formula & symmetry & method & remark & top zone-centre optical mode [1/cm] \\
\hline
AuAsO₄ & R3, no. 146 & ML-HSEsol & without LO-TO splitting & 912 \\
CuCo₂Mn₄Ba₇O₂₀ & Cmcm, no. 63 & ML-r2SCAN+U & without LO-TO splitting & 756 \\
Ac₂HPO₂ & Cm, no. 8 & ML-r2SCAN meta-GGA & without LO-TO splitting & 1797 \\
Ac3FeSnO7 & P4/mmm & ML-r2SCAN meta-GGA & without LO-TO splitting & 610 \\
YLa₂K₃O₆ & P1̄, no. 2 & ML-r2SCAN meta-GGA & without LO-TO splitting & 500 \\
TlPNp₂O₈ & Pnma, no. 62 & ML-r2SCAN+U & without LO-TO splitting & 1050 \\
Ag₃B₆O₁₀I & P2₁, no. 4 & ML-r2SCAN meta-GGA & without LO-TO splitting & 1433 \\
Hf₂Ca₂Te₃S₃ & C2/m, no. 12 & ML-r2SCAN+U & without LO-TO splitting & 316 \\
BaMn₂P₄O₁₄ & P1̄, no. 2 & ML-r2SCAN+U & without LO-TO splitting & 1253 \\
Zn₅Au₂Ba & Immm, no. 71 & ML-r2SCAN meta-GGA & without LO-TO splitting & 188 \\
Ta₂Ti₂ZnCu₂O₁₂ & Pnnn, no. 48 & ML-r2SCAN+U & without LO-TO splitting & 871 \\
Y₆Ca₉GeSe₁₉ & R3̄m, no. 166 & ML-r2SCAN+rVV10 & without LO-TO splitting & 248 \\
K₂Ca₂Sr₃O₅S₂ & Pnma, no. 62 & ML-r2SCAN meta-GGA & without LO-TO splitting & 628 \\
cordylite (NaBaCe₂C₄O₁₂F) & - & ML-r2SCAN+U & without LO-TO splitting & 1532 \\
In₄SrCaGe₂N₈ & Pm, no. 6 & ML-r2SCANh & without LO-TO splitting & 769 \\
Al₈CoTi₂ & P4/mmm, no. 123 & ML-r2SCAN meta-GGA & without LO-TO splitting & 409 \\
NbGdSr₂O₆ & P2₁/c, no. 14 & ML-r2SCANh & without LO-TO splitting & 785 \\
SnHgAg₂Se₂S₂ & C2, no. 5 & ML-r2SCAN meta-GGA & without LO-TO splitting & 330 \\
SnTeO₅ & Cc, no. 9 & ML-r2SCAN meta-GGA & without LO-TO splitting & 846 \\
CrMgS₂ & C2/c, no. 15 & ML-r2SCAN meta-GGA & without LO-TO splitting & 339 \\
Al₂CdSe₂S₂ & C2, no. 5 & ML-r2SCAN meta-GGA & without LO-TO splitting & 440 \\
NbTa₅Cs₆BrF₃₅ & P1, no. 1 & ML-r2SCAN meta-GGA & without LO-TO splitting & 740 \\
MoKCs₂Cl₆ & Fm3̄m, no. 225 & ML-r2SCAN+U+rVV10 & without LO-TO splitting & 316 \\
TbCdIn2Cu3Se5S2 & Pmm2 & ML-r2SCAN meta-GGA & without LO-TO splitting & 308 \\
Sn₃S₄ & C2/m, no. 12 & ML-r2SCAN+rVV10 & without LO-TO splitting & 303 \\
Al₂TiAsSe₄ & Pnma, no. 62 & ML-HSEsol & without LO-TO splitting & 428 \\
Ga₂In₄Sr₇P₁₀ & P6₃/mmc, no. 194 & ML-r2SCAN meta-GGA & without LO-TO splitting & 338 \\
CdInCl3 & Pnma & ML-r2SCAN+rVV10 & without LO-TO splitting & 243 \\
Ti₄Zr₄HfN₃ & P4₂/m, no. 84 & ML-r2SCAN meta-GGA & without LO-TO splitting & 551 \\
CrMnSr₂O₅ & Ima2, no. 46 & ML-r2SCAN+U & without LO-TO splitting & 724 \\
SrMgCr2O8 & P-3m1 & ML-r2SCAN meta-GGA & without LO-TO splitting & 1013 \\
FeAgBaF₇ & R3m, no. 160 & ML-r2SCAN+U & without LO-TO splitting & 554 \\